Machine-learning estimates, not calculations

Formula  Space group  Case  Functional  Result
α-quartz SiO2  P3221  Li_Si-Na_i pair  estimated HSE06  binding energy with pair and constituents neutral 7.51 eV
wurtzite AlN  -  complex of an arsenic atom occupying an aluminum site and an aluminum vacancy  ML-estimated HSE06  defect-pair binding energy for As_Al(+2) + v_Al(0) → As_Al–v_Al(+2) 0.62 eV
diamond cubic Si  -  Pd on Si's site next to Pt on Si's site  ML-estimated HSE06  binding energy with pair and constituents neutral 1.22 eV
β-Ga2O3  -  C_Ga-Si_Ga pair  estimated HSE06  fixed-charge binding energy for C_Ga(+2) + Si_Ga(+1) → C_Ga–Si_Ga(+3) -0.17 eV
Cu2O  Pn-3m  C substituting for Cu as a nearest neighbour of one Li atom in an interstitial position  ML-estimated HSE06  binding energy (positive if they attract) (C_Cu(-1) + Li_i(+1) → C_Cu–Li_i(0)) 1.69 eV
crystalline InGaZnO4, with Ga and Zn ordered in rows  -  complex of B at an In site and the Zn vacancy  estimated HSE06  stabilization energy of the pair in B_In(0) + v_Zn(-1) → B_In–v_Zn(-1) 0.56 eV
HfSiO4  I41/amd  Ge_Hf substitution next to a Sn_Si substitution  ML-estimated HSE06  association energy for Ge_Hf(+1) + Sn_Si(0) → Ge_Hf–Sn_Si(+1) 0.46 eV
wurtzite GaN  P63mc  first-neighbour pair formed by Mg occupying one Ga site and the Cr interstitial  ML-HSE06  pair binding energy (Mg_Ga(-1) + Cr_i(+2) → Mg_Ga–Cr_i(+1)) 1.49 eV
sphalerite-type CdTe  -  nearest-neighbor pair of substitutional C on the Cd sublattice and Br substituting for Te  ML-HSE06  charge-conserving binding energy for Br_Te(+1) + C_Cd(0) → Br_Te–C_Cd(+1) 0.69 eV
2H-MoS2  -  Ag substituting for Mo and a single Ti atom replacing Mo side by side  ML-estimated HSE06  binding energy for E_F pinned at mid-gap 0.21 eV
wurtzite ZnO  P63mc  nearest-neighbor pair of a lithium atom occupying a zinc site and a germanium atom occupying a zinc site  ML-estimated HSE06  Fermi-level-dependent binding energy at the conduction band's bottom 0.88 eV
α-Al2O3  R-3c  W on the Al sublattice paired with Mg at a site normally held by Al at nearest-neighbour distance  ML-estimated HSE06  defect-pair binding energy for Mg_Al(-1) + W_Al(-2) → Mg_Al–W_Al(-3) -0.75 eV
HfZrO4  Pc  Br_O-W_Zr pair, an ordered alloy  surrogate HSE06  binding energy (positive if they attract) (Br_O(+1) + W_Zr(-2) → Br_O–W_Zr(-1)) 1.13 eV
3C-SiC  F-43m  P at a site normally held by C and substitutional Ag on the C site on neighbouring sites  estimated HSE06  binding energy evaluated at mid-gap 0.38 eV
bixbyite Y2O3  -  single Cl atom replacing O immediately neighbouring a single Ge atom replacing Y  ML-estimated HSE06  fixed-charge binding energy (q = -1) 1.59 eV
diamond  -  Sc on C's site next to Si on C's site  estimated HSE06  binding energy of the complex formed via Sc_C(-1) + Si_C(0) → Sc_C–Si_C(-1) -2.26 eV
fluorite CaF2  -  nearest-neighbour pair of a vacancy on the Ca sublattice and the Co_i defect  surrogate HSE06  binding energy (Fermi level at the conduction band's bottom) -0.25 eV
diamond-cubic Ge  Fd-3m  V_Ge-Na_i pair  estimated HSE06  complex binding energy, v_Ge(-3) + Na_i(+1) → v_Ge–Na_i(-2) 1.25 eV
monoclinic HfO2  -  nearest-neighbour pair of one Se atom in place of a host O atom and an empty Hf lattice site  ML-estimated HSE06  charge-conserving binding energy for Se_O(0) + v_Hf(0) → Se_O–v_Hf(0) 5.86 eV
monoclinic ZrO2  -  Ba on Zr's site next to I on O's site  ML-estimated HSE06  neutral complex dissociation energy 4.23 eV
zinc-blende GaAs  F-43m  Te occupying one As site immediately neighbouring substitutional Sc on the Ga site  ML-HSE06  binding energy associated with Sc_Ga(0) + Te_As(+1) → Sc_Ga–Te_As(+1) 0.09 eV
rutile SnO2  -  nearest-neighbor pair of Zn on the Sn site and Na replacing a Sn atom  surrogate HSE06  binding energy for Na_Sn(-2) + Zn_Sn(-2) → Na_Sn–Zn_Sn(-4) -0.78 eV
bixbyite In2O3  -  one As atom in place of a host O atom as a nearest neighbour of Hf on the In sublattice  ML-predicted HSE06  binding energy of the neutral pair 1.08 eV
bulk hexagonal BN  -  Ta on the B site next to an extra, interstitial Cr atom  ML-predicted HSE06  pair binding energy at total charge +3 -0.8 eV